Neural-network predictions:

crystal	symmetry	case	functional	remark	result
Dy6WO12	R-3	O migration by the vacancy mechanism, charge: -2, path: the easiest	ML-HSE06 on a learned potential's paths	-	migration barrier 1.02 eV
interface between Re(0001) and ZrC(110) (rock salt type)	-	-	ML-r2SCAN+rVV10	this method failed a lab check	work of separation (WoS) 4.88 J/m²
orthorhombic GaIS	Pca2_1, no. 29	-	ML-HSE06	-	predicted band gap 3.08 eV
tetragonal Al4C2SSe	I-4, no. 82	N_C	ML-HSE06	further charges may be stable	E(+1/0) - E_VBM 2.25 eV
Sr2MgVO6	P21/c	-	ML-r2SCAN+U	without LO-TO splitting	maximum zone-center phonon frequency (no LO-TO splitting) 767 cm^-1
Hf21.2Nb10.4O68.4 glass	-	-	ML-r2SCAN+rVV10	a learned potential made the glass	E 123 GPa
C(0001) (P6_3/mmc) on top of PbTi3O7(001) (P2_1/m)	-	-	ML-r2SCAN+rVV10 with HSE06 band edges	this method failed a lab check	Schottky barrier height for electrons 0.97 eV
Si/Hf0.8Sc0.2O1.38N0.35 interface	-	-	ML-r2SCAN with hybrid band edges	a learned potential made the glass; this method failed a lab check	conduction band discontinuity (insulator relative to the semiconductor) 1.18 eV